K₆MnAg₃Os (I4/mmm)
functional: ML-r2SCAN
shear modulus G: 6.9 GPa

GaLiZnSn (Pmmm)
functional: ML-r2SCAN
shear modulus G: 16.1 GPa